Estimates for ideal, clean interfaces

crystal  method  remark  separation work [J m-2]
Fddd TiSi2(001) on R-3m RbHoSe2(10-14)  surrogate r2SCAN+rVV10  this method failed a lab check: work of separation  0.9
LaZn (110) deposited on MnPd (110)  surrogate r2SCAN+rVV10  -  2.7
TbMg (100) deposited on CoSn (10-10)  surrogate r2SCAN+rVV10  -  3.1
Fm-3m ZrC(100) on P2/c GdTaO4(11-1)  surrogate r2SCAN+rVV10  this method failed a lab check: work of separation  1.3